Values estimated by a neural network (not simulated directly)

We ran ML-RPBE on the (10-1) surface of Al2Si2O7 (space group P21/c) and found that its RPBE adsorption energy of C is 4.71 eV.

We ran ML-DFT-r2SCAN on orthorhombic TaGa₂(001) (space group Cmcm) and found that its hydrogen adsorption energy calculated with the r²SCAN functional is -0.33 eV.

We ran ML-RPBE on cubic Ni₃CuW₄(110) (space group Im-3m) and found that its RPBE adsorption energy of N is -1.61 eV.

We ran an ML model of the study of adsorption in HSE06+D4 (starting from r2SCAN+rVV10's structures) on orthorhombic BiScSe₃(001) (space group Pnma) and found that its H₂O adsorption energy (HSE06+D4) is -0.57 eV.